ML-r2SCAN+rVV10 predicts that Y12MgZn6 intermetallic in Im-3, cubic has a bulk modulus of 50 GPa.